crystal & symmetry & case & theory & remark & result \\
\hline
Ba$_4$Mn$_3$O$_{10}$ & P6$_3$mc & - & ML-r2SCAN+U & - & average electron effective mass 14.6 m₀ \\
Bi$_3$Se$_2$S$_2$ & C2/m & neutral S vacancy, S-rich & ML-r2SCAN+rVV10 & - & E$_{form}$ 1.11 eV \\
In$_{0.5625}$Ga$_{0.4375}$As$_{0.5625}$P$_{0.4375}$/ZnSe$_{0.625}$S$_{0.375}$ heterojunction, pseudomorphic on InP(001) & - & - & ML-HSE06 with spin–orbit coupling & this method failed a lab check & band offset VBM(In$_{0.5625}$Ga$_{0.4375}$As$_{0.5625}$P$_{0.4375}$) − VBM(ZnS$_{0.375}$Se$_{0.625}$) 0.63 eV \\
PbTiO3/Ba0.5Ca0.5Sn0.75Ti0.25O3 on BaTiO3(001) & - & - & an ML model of a dielectric-dependent hybrid with spin–orbit coupling & this method failed a lab check & band offset VBM(PbTiO$_3$) − VBM(Ba$_{0.5}$Ca$_{0.5}$Sn$_{0.75}$Ti$_{0.25}$O$_3$) 1.62 eV \\
post-perovskite CaPtO$_3$(010) on a tetragonal Sr$_4$P$_2$O(001) substrate & - & - & ML-r2SCAN+rVV10 with HSE06 band edges & - & band offset VBM(CaPtO$_3$) − VBM(Sr$_4$P$_2$O) -1.68 eV \\
BaEuPO & P2$_1$/c & - & ML-HSE06+D3 & - & ΔH$_f$ -2.07 eV/atom \\
Ti$_2$SiO$_6$ & C2/c & neutral Si vacancy, Si-rich & ML-r²SCAN & - & E$_{form}$ 12.63 eV \\
CdBiNbO$_5$ & Imma & - & ML-r2SCANh & - & ε$_s$ 83 \\
CeIrAl & R3m & (11-20) surface & ML-r²SCAN & - & vacuum work function 3.44 eV \\
GeSe monolayer in contact with HfSiS & - & - & ML-r2SCAN+rVV10 with HSE06 band edges & this method failed a lab check & n-SBH 1.40 eV \\
Ibam Ba2ZnAs2(010) on Fm-3m Na2S(110) & - & - & ML-r2SCAN+rVV10 with HSE06 band edges & - & band offset VBM(Ba$_2$ZnAs$_2$) − VBM(Na$_2$S) 2.24 eV \\
Y$_4$Al$_7$GaBi$_4$S$_{24}$ & R3 & - & ML-HSE & - & estimated band gap E$_g$ 2.80 eV \\
Sr3La2O6 & P-1 & - & ML-r²SCAN & - & ε$_s$ 20.6 \\
Ta6AuIn & Pm-3 & - & ML-r²SCAN & - & modulus of rigidity (G) 62 GPa \\
non-crystalline silicon hafnium oxynitride (Hf/(Si+Hf) = 0.43, N/(N+O) = 0.5) & - & - & ML-r2SCAN with HSE06's shift & a learned potential made the glass; this method failed a lab check & estimated E$_{Tauc}$ 3.94 eV \\
SrCa$_2$SnTe$_4$ & P-1 & - & ML-r²SCAN & - & optical permittivity ε$_{opt}$ 7.85 \\
Cu$_3$Au(111)–CaTiO$_3$(100) interface & - & - & ML-r2SCAN+rVV10 with HSE06 band edges & - & n-SBH 0.28 eV \\
TmNiIn$_4$ & Cmcm & - & ML-r²SCAN & - & modulus of rigidity (G) 34.9 GPa \\
Ca$_2$In$_3$Sb$_2$N$_2$ & Pmm2 & - & ML-r2SCAN+rVV10 & - & compression modulus 55 GPa \\
4H-SiC(0001) contacted by LaPb$_3$ & - & - & ML-r²SCAN & - & interfacial energy γ 1.49 J/m2 \\
BaIn$_2$Sn & P4/mmm & - & ML-r²SCAN & - & Drude plasma energy ħΩ_p 5.89 eV \\
non-crystalline Fe$_{0.47}$Ge$_{0.11}$Te$_{0.42}$ & - & - & ML-r2SCAN+rVV10 & a learned potential made the glass & elastic modulus (E) 39.8 GPa \\
YMg$_3$Pd$_2$ & Cmmm & - & ML-r²SCAN & - & modulus of rigidity (G) 28.3 GPa \\
BiOCl monolayer in contact with TaN(100) & - & - & ML-r2SCAN+rVV10 with HSE06 band edges & this method failed a lab check & n-SBH -0.64 eV \\